Provenance: each value below was estimated by a machine-learned model emulating the named method, and none was calculated or measured. Some random noise has been added.

The estimated DFT-r2SCAN prediction for the work of separation (relaxed separated slabs minus the joined interface, per unit area, with the impurity on its preferred side) of the RuAl (110)/MoC (10-10) interface after the addition of B impurities at 1.2e15 cm⁻² (remark: not checked against measurements) is 3.2 J/m².
In the estimated DFT-HSE06 description of a pair made of arsenic at the germanium position and chromium at the silicon position in zincblende Si0.5Ge0.5 (No. 216, ordered arrangement of the alloy atoms), the pairing energy for neutral defects (positive = bound) is about 2.38 eV.
For a system consisting of Bi on O's site next to Sc on Be's site in wurtzite BeO (P63mc), the estimated DFT-HSE06 binding energy (positive if they attract) (between neutral defects) is 3.5 eV.
Next is the vacancy-Ta pair (VC–TaSi) in 4H-carborundum (No. 186), where estimated DFT-HSE06 puts the Eb for neutral defects (positive if bound) at 2.0 eV.
The Eb for neutral pair from neutral constituents (energy cost of separating the pair) that estimated DFT-HSE06 assigns to Si substituting for F neighboring Si substituting for F in cubic CaF₂ is about 0.7 eV.
Result for the Y<sub>2</sub>Au/SiGe (001) heterointerface hosting P at a site normally held by Si (remark: an idealized interface), estimated DFT-r2SCAN level, segregation energy: -2.2 eV.
